According to ML-r2SCAN+rVV10, P-4m2 InGaSb2(112) [zincblende (110)] on F-43m AlSb(100) has a minimum atom–atom distance between film and substrate of 2.62 Å.
According to ML-r2SCAN+rVV10, MgSe (100) [Fm-3m] with a Zr5Te4 (110) [I4/m] overlayer has a minimum atom–atom distance between film and substrate of 2.92 Å.
According to ML-r2SCAN+rVV10, Ta (100) [Im-3m] with a TaC (100) [Fm-3m] overlayer has a minimum atom–atom distance between film and substrate of 2.18 Å.
At the ML-r2SCAN+rVV10 level, CuInSe2 (101) [I-42d] with a HfZrO4 (001) [P-1] [baddeleyite (001)] overlayer shows a minimum atom–atom distance between film and substrate of 2.08 Å.
At the ML-r2SCAN+rVV10 level, Ti3AlN (110) [Pm-3m] with an Ag2O3 (010) [Fdd2] overlayer shows a minimum atom–atom distance between film and substrate of 1.85 Å.
At the ML-r2SCAN+rVV10 level, FeF2 (110) [P4_2/mnm] with a Ba2ZnAs2 (010) [Ibam] overlayer shows a minimum atom–atom distance between film and substrate of 2.58 Å.
According to ML-r2SCAN+rVV10, Cu3Al (100) [Pmmn] with a GaAs (100) [F-43m] overlayer has a minimum atom–atom distance between film and substrate of 2.34 Å.
According to ML-r2SCAN+rVV10, P63/mmc NiSb(10-10) on F-43m BP(110) has a minimum atom–atom distance between film and substrate of 2.25 Å.
According to ML-r2SCAN+rVV10, NiAl (111) [Pm-3m] with a NbSe2 (0001) [P6_3/mmc] overlayer has a minimum atom–atom distance between film and substrate of 2.29 Å.
At the ML-r2SCAN+rVV10 level, SiGe (110) [F-43m] with an AgYTe2 (100) [P-42_1m] overlayer shows a minimum atom–atom distance between film and substrate of 2.51 Å.
At the ML-r2SCAN+rVV10 level, Fddd Sc2S3(001) on Fm-3m PbSe(111) shows a minimum atom–atom distance between film and substrate of 2.72 Å.
According to ML-r2SCAN+rVV10, TiO2 (100) [P4_2/mnm] with an Ag2GeO3 (001) [P2_12_12_1] overlayer has a minimum atom–atom distance between film and substrate of 1.86 Å.
At the ML-r2SCAN+rVV10 level, Ba2ZnSb2 (110) [Ibam] with an Y2C (0001) [R-3m] overlayer shows a minimum atom–atom distance between film and substrate of 3.27 Å.
At the ML-r2SCAN+rVV10 level, MgCl2 (0001) [P-3m1] with a SrCO3 (101) [Pnma] overlayer shows a minimum atom–atom distance between film and substrate of 2.98 Å.
According to ML-r2SCAN+rVV10, LaYO3 (110) [Pnma] with a Ti5Si3 (10-10) [P6_3/mcm] overlayer has a minimum atom–atom distance between film and substrate of 1.92 Å.
At the ML-r2SCAN+rVV10 level, Pnnm FeP2(010) on Immm RbO(011) shows a minimum atom–atom distance between film and substrate of 3.42 Å.
According to ML-r2SCAN+rVV10, Mg (10-10) [P6_3/mmc] with a RbHgF3 (100) [Pm-3m] overlayer has a minimum atom–atom distance between film and substrate of 1.88 Å.
At the ML-r2SCAN+rVV10 level, BaF2 (111) [Fm-3m] with a CuAl (11-2) [C2/m] overlayer, coincidence cell 2 shows a minimum atom–atom distance between film and substrate of 1.80 Å.
At the ML-r2SCAN+rVV10 level, CaPdF6 (11-20) [R-3] with a Gd3NbO7 (100) [Cmcm] overlayer shows a minimum atom–atom distance between film and substrate of 2.06 Å.
According to ML-r2SCAN+rVV10, MnO (100) [Fm-3m] with an Ir (111) [Fm-3m] overlayer has a minimum atom–atom distance between film and substrate of 2.40 Å.
At the ML-r2SCAN+rVV10 level, TiO2 (101) [I4_1/amd] with a Zr (0001) [P6_3/mmc] overlayer shows a minimum atom–atom distance between film and substrate of 2.09 Å.
According to ML-r2SCAN+rVV10, Rb2PtCl6 (111) [Fm-3m] with a Pt (100) [Fm-3m] overlayer has a minimum atom–atom distance between film and substrate of 2.42 Å.
According to ML-r2SCAN+rVV10, ZrAl3 (101) [I4/mmm] with a Ti6O (10-10) [P-31c] overlayer, coincidence cell 3 has a minimum atom–atom distance between film and substrate of 2.50 Å.
At the ML-r2SCAN+rVV10 level, I-42d ZnSnAs2(110) on R-3m B(11-20) shows a minimum atom–atom distance between film and substrate of 2.02 Å.
According to ML-r2SCAN+rVV10, CaCO3 (21-34) [R-3c] with a RuAl2 (101) [Fddd] overlayer has a minimum atom–atom distance between film and substrate of 1.89 Å.
According to ML-r2SCAN+rVV10, YCuS2 (001) [Pnma] with a CaF2 (111) [Fm-3m] overlayer has a minimum atom–atom distance between film and substrate of 2.19 Å.
At the ML-r2SCAN+rVV10 level, BaTiO3 (100) [P4mm] with a BaF2 (110) [Fm-3m] overlayer shows a minimum atom–atom distance between film and substrate of 1.99 Å.
At the ML-r2SCAN+rVV10 level, SrTiO3 (110) [Pm-3m] with a HfTe3 (001) [P2_1/m] overlayer shows a minimum atom–atom distance between film and substrate of 3.18 Å.
At the ML-r2SCAN+rVV10 level, ZnS (100) [F-43m] with a ZrO2 (110) [Fm-3m] overlayer shows a minimum atom–atom distance between film and substrate of 1.93 Å.
According to ML-r2SCAN+rVV10, BN (110) [F-43m] with a Ni2Si (001) [Pnma] overlayer has a minimum atom–atom distance between film and substrate of 1.83 Å.
At the ML-r2SCAN+rVV10 level, Pm-3m RbHgF3(100) on P213 PdGa(110) shows a minimum atom–atom distance between film and substrate of 1.87 Å.
According to ML-r2SCAN+rVV10, NiB (111) [Cmcm] with a V2MoO8 (010) [Cmm2] overlayer has a minimum atom–atom distance between film and substrate of 1.47 Å.